Estimated by a model fitted to DFT

Crystal & Symmetry & Case & Method & Remark & E$_{c}$ − ε(-1/-3) [eV] \\
\hline
hexagonal La2O3 & P-3m1 & Sb on La's site next to Si on La's site & surrogate DFT-HSE06 & shallow levels aren't counted & 0.61 \\